ML-r2SCAN meta-GGA gives SrBi2O6 [P-31m] a static dielectric constant of 10.9. ML-r²SCAN and r²SCAN+rVV10 gives CsAg3Se2 [C2/m] a static dielectric constant of 14.0.